# Learned estimates of DFT results (not simulated directly)

ML-HSE06 run on Y4AgZnAl2 (I41/amd, no. 141) finished: estimated band gap = 0.00 eV
ML-HSE06 run on CsNbV2O8 (Pnma, no. 62) finished: estimated band gap = 4.11 eV
ML-G0W0 with spin-orbit coupling run on Li4GaSbO6 (C2, no. 5) finished: estimated band gap = 6.56 eV
ML-HSE06 run on TaTeS (P21/m, no. 11) finished: estimated band gap = 0.00 eV
ML-HSE06 run on C13H12N4O4 (P21/c, no. 14) finished: estimated band gap = 2.87 eV
ML-HSE06 run on KNa10PO12 (P-1, no. 2) finished: estimated band gap = 4.09 eV
ML-DD-r2SCANH run on Cs2Tl2IrO4 (C2/m, no. 12) finished: estimated band gap = 1.96 eV
ML-HSE06 run on CaCd2MgSe4 (I-4, no. 82) finished: estimated band gap = 2.58 eV
ML-HSE06 run on CGT (CrGeTe3) (Cmc21, no. 36) finished: estimated band gap = 0.00 eV
ML-HSE06 run on K3ScBr6 (P21/c) finished: estimated band gap = 4.83 eV
ML-HSE06 run on Fr2ZrI6 (Fm-3m, no. 225) finished: estimated band gap = 2.67 eV
ML-HSE06 run on Ca2AgScN (P1) finished: estimated band gap = 0.00 eV
ML-HSE06 run on C10H10Cl2V2O4 (P21/c) finished: estimated band gap = 3.56 eV
ML-HSE06 run on C4H9N9O5 (P-1, no. 2) finished: estimated band gap = 3.09 eV
ML-HSE06 run on Sn3F4Br2 (P-3m1, no. 164) finished: estimated band gap = 3.34 eV
ML-HSE06 run on La2TeS2 (Immm, no. 71) finished: estimated band gap = 2.78 eV